At the ML-r²SCAN level, Ba₃Ni₂Ge₈P₄Ru₄ (Cmmm, No. 65) shows a bulk-to-shear modulus ratio of 1.85.
At the ML-r²SCAN level, ordered La₂In₃.₅Ga₃.₅Ag (R3̄c, No. 167) shows a bulk-to-shear modulus ratio of 2.18.
At the ML-r²SCAN level, HfVAl (Amm2, No. 38) shows a bulk-to-shear modulus ratio of 1.67.
At the ML-r²SCAN level, Ti₆NbAs (C2/m, No. 12) shows a bulk-to-shear modulus ratio of 2.77.
At the ML-r²SCAN level, Hf₆RhSn (R3̄, No. 148) shows a bulk-to-shear modulus ratio of 2.57.
At the ML-r²SCAN level, Bi(CH3ON)2(HCO2)3 (C2) shows a bulk-to-shear modulus ratio of 2.46.
According to ML-r²SCAN+rVV10, Si₂SnO₆ (P1̄, No. 2) has a bulk-to-shear modulus ratio of 1.43.
At the ML-r²SCAN level, Sm₃MnGaS₇ (P6₃, No. 173) shows a bulk-to-shear modulus ratio of 1.80.
At the ML-r²SCAN level, Rb8Mo3Pd2O11 (P-3m1) shows a bulk-to-shear modulus ratio of 2.42.
According to ML-r²SCAN, MnAl₁₅ (P6̄m2, No. 187) has a bulk-to-shear modulus ratio of 1.94.
At the ML-r²SCAN+rVV10 level, Sr4Rh (Cmce) shows a bulk-to-shear modulus ratio of 1.70.
At the ML-r²SCAN level, Lu₂Mo₂C₃ (C2/m, No. 12) shows a bulk-to-shear modulus ratio of 1.70.
At the ML-r²SCAN level, EuZr₇Ta₂C₂N₈ (P1̄, No. 2) shows a bulk-to-shear modulus ratio of 1.57.
According to ML-r²SCAN, Zn8Ti7SnN16 (P1) has a bulk-to-shear modulus ratio of 2.49.
At the ML-r²SCAN level, Ba₂Mg₆Pd₃ (P6̄2m, No. 189) shows a bulk-to-shear modulus ratio of 2.44.
At the ML-r²SCAN level, Sr₄ScS₅ (Fmm2, No. 42) shows a bulk-to-shear modulus ratio of 1.54.
According to ML-r²SCAN, CrLi₆Te (P4/mmm, No. 123) has a bulk-to-shear modulus ratio of 1.48.
At the ML-r²SCAN+rVV10 level, La₃Sn₁₂As₆P₄ (Fmm2, No. 42) shows a bulk-to-shear modulus ratio of 1.89.
At the ML-r²SCAN+U level, V₇Sb₃O₂₄ (P1, No. 1) shows a bulk-to-shear modulus ratio of 1.39.
According to ML-r²SCAN, Zn₆Ni (P1̄, No. 2) has a bulk-to-shear modulus ratio of 2.43.
At the ML-r²SCAN level, Gd3Pd5 (Cmcm) shows a bulk-to-shear modulus ratio of 4.12.
At the ML-r²SCAN level, ZnReAl₂ (Cmmm, No. 65) shows a bulk-to-shear modulus ratio of 1.73.
At the ML-r²SCAN+rVV10 level, K₄Sr₃Zn₄ (Immm, No. 71) shows a bulk-to-shear modulus ratio of 2.46.
According to ML-r²SCAN, Mg₆NiSn₂ (P6̄2m, No. 189) has a bulk-to-shear modulus ratio of 2.10.